Surrogate-model predictions

When substitutional Zn on the Mo site immediately neighbouring Zn occupying one Mo site in bulk 2H-MoS2 is calculated with ML-predicted HSE06, the binding energy (positive if they attract) (Zn_Mo(0) + Zn_Mo(0) → Zn_Mo–Zn_Mo(0)) is 1.11 eV.
We ran ML-HSE06 on the first-neighbour pair formed by a single Hf atom replacing Al and substitutional C on the Al site in θ-Al2O3 in C2/m and found that its binding energy of the complex formed via C_Al(-1) + Hf_Al(-1) → C_Al–Hf_Al(-2) is 2.18 eV.
When Al on C's site next to B on Si's site in 4H-SiC is calculated with ML-estimated HSE06, the energy lowering upon pairing, Al_C(+2) + B_Si(0) → Al_C–B_Si(+2) is 2.45 eV.
When the complex formed by a vanadium substitutional on Si and the F interstitial in zinc blende Si₀.₅Ge₀.₅ (an ordered alloy) is calculated with ML-predicted HSE, the binding energy (positive if they attract) (between neutral defects) is 0.97 eV.
When a complex of Ca substituting for Hf and Fe on the Hf sublattice at nearest-neighbour separation in monoclinic HfO2 is calculated with estimated HSE06, the binding energy at E_F = the host's own trapped hole's level is 0.49 eV.
We ran ML-estimated HSE06 on a P_Ge substitution next to S in place of one O atom in rutile GeO2 in P42/mnm and found that its complex binding energy, P_Ge(+1) + S_O(+2) → P_Ge–S_O(+3) is -0.37 eV.
When Ag on the C sublattice with interstitial H as its nearest neighbour in C in Fd-3m is calculated with estimated HSE06, the binding energy (positive if they attract) (Fermi level at the valence band's top) is 1.92 eV.
We ran ML-estimated HSE06 on the Mg_In-N_i complex in CuAu-I ordered InGaAs2 in P-4m2 (an ordered alloy) and found that its binding energy (positive if they attract) (Fermi level at the conduction band's bottom) is 0.36 eV.
We ran ML-estimated HSE06 on Fe on B's site next to interstitial Be in zinc-blende BN and found that its binding energy of the complex formed via Fe_B(0) + Be_i(+1) → Fe_B–Be_i(+1) is 2.86 eV.
We ran surrogate HSE06 on a complex of substitutional Sn on the Ca site and Mn occupying one Ca site at nearest-neighbour separation in fluorite CaF2 and found that its stabilization energy of the pair in Mn_Ca(0) + Sn_Ca(+2) → Mn_Ca–Sn_Ca(+2) is 0.35 eV.
We ran ML-predicted HSE06 on the nearest-neighbour pair of Fe substituting for Al and a single Al vacancy in wurtzite AlN and found that its binding energy of the pair in charge state 0 is 0.27 eV.
We ran ML-predicted HSE06 on a complex of F at a site normally held by As and the Co interstitial at nearest-neighbour separation in zinc-blende GaAs in F-43m and found that its binding energy (positive if they attract) (F_As(0) + Co_i(+1) → F_As–Co_i(+1)) is 0.68 eV.
We ran estimated HSE06 on manganese substituting for gallium paired with selenium in place of one nitrogen atom in wurtzite GaN and found that its binding energy (positive if they attract) (Fermi level at the conduction band's bottom) is 0.87 eV.
When the C_B substitutional defect and substitutional Sn on the B site side by side in cubic BAs is calculated with surrogate HSE06, the binding energy with the Fermi level at the valence band's top is -0.27 eV.
When the As_Hf-Sr_Zr complex in Hf0.5Zr0.5O2 in hafnia's polar orthorhombic form, with Hf and Zr in alternate (001) planes is calculated with ML-predicted HSE06, the binding energy with pair and constituents neutral is 3.21 eV.
We ran ML-HSE06 on Na at an interstitial site as a nearest neighbour of the Nb_W substitutional defect in 2H-WS2 in P63/mmc and found that its neutral binding energy is 1.97 eV.
We ran ML-estimated HSE06 on the first-neighbour pair formed by the Se_O substitutional defect and one P atom in place of a host N atom in orthorhombic Si2N2O and found that its reaction energy gain for P_N(+1) + Se_O(+1) → P_N–Se_O(+2) is 0.54 eV.
When Si in place of one Ge atom paired with Sn on the Ge site in germanium is calculated with ML-predicted HSE06, the binding energy when E_F lies at the conduction band's bottom is 0.01 eV.
We ran ML-predicted HSE06 on the Co_i defect paired with Sb on the Mg sublattice at nearest-neighbour distance in rock-salt MgO and found that its complex binding energy, Sb_Mg(+2) + Co_i(+2) → Sb_Mg–Co_i(+4) is -1.36 eV.
When the Hf_Al substitutional defect as a nearest neighbour of a single Sc atom replacing Al in zinc-blende AlAs is calculated with estimated HSE06, the binding energy with pair and constituents neutral is 0.12 eV.
When the first-neighbour pair formed by Co at an interstitial site and a single Fe interstitial in diamond cubic Si in Fd-3m is calculated with estimated HSE06, the pair binding energy (Co_i(+1) + Fe_i(+1) → Co_i–Fe_i(+2)) is -0.18 eV.
We ran ML-HSE06 on In at a site normally held by Zn paired with the Mo_Zn substitutional defect at nearest-neighbour distance in sphalerite ZnSe and found that its binding energy associated with In_Zn(+1) + Mo_Zn(0) → In_Zn–Mo_Zn(+1) is 0.14 eV.
We ran ML-HSE06 on the Ge_Ti-Zr_Ti pair in rutile TiO2 and found that its equilibrium binding energy at the host's own trapped hole's level is -0.08 eV.
We ran estimated HSE06 on interstitial Co with the C-on-Sc substitution as its nearest neighbour in bixbyite Sc2O3 and found that its stabilization energy of the pair in C_Sc(+1) + Co_i(+3) → C_Sc–Co_i(+4) is 0.9 eV.
We ran surrogate HSE06 on a complex of As in place of one Ti atom and the Ti vacancy in antiferrodistortive SrTiO3 and found that its complex binding energy for total charge -3 is 0.27 eV.
We ran ML-HSE06 on the nearest-neighbour configuration of Be substituting for In and Ga at a site normally held by In in bixbyite In2O3 and found that its binding energy at E_F = the conduction band's bottom is -0.01 eV.
When Mo on Ga's site next to interstitial K in β-Ga2O3 is calculated with surrogate HSE06, the binding energy when E_F lies at the conduction band's bottom is 0.11 eV.
We ran ML-estimated DFT-HSE06 on Sc on Sn's site next to interstitial vanadium (V, which isn't a vacancy) in rutile SnO2 in P42/mnm and found that its E<sub>bind</sub> for neutral defects (isolated defects minus complex) is 3.07 eV.
When the nearest-neighbour configuration of the Mg_Zr substitutional defect and a single Cl interstitial in ZrSiO4 in I41/amd is calculated with surrogate HSE06, the charge-conserving binding energy for Mg_Zr(0) + Cl_i(+2) → Mg_Zr–Cl_i(+2) is 1.62 eV.
When the O interstitial immediately neighbouring an interstitial H atom in 3C-GaP is calculated with ML-estimated HSE06, the charge-neutral pair binding energy is 0.37 eV.
We ran ML-HSE06 on the first-neighbour pair formed by Br substituting for O and Ge substituting for Zn in wurtzite ZnO and found that its stabilization energy of the pair in Br_O(+1) + Ge_Zn(+2) → Br_O–Ge_Zn(+3) is -1.27 eV.
When strontium substituting for zirconium beside sodium on the zirconium site in monoclinic ZrO2 is calculated with ML-predicted HSE06, the neutral-state association energy is 1.85 eV.